Surrogate-model predictions

crystal, symmetry, case, theory, remark, (4-/5-) level relative to the valence band maximum [eV]
monoclinic HfO2, P21/c, Ni on Hf's site next to a vacancy of Hf, surrogate DFT-HSE06, shallow levels aren't counted, 2.73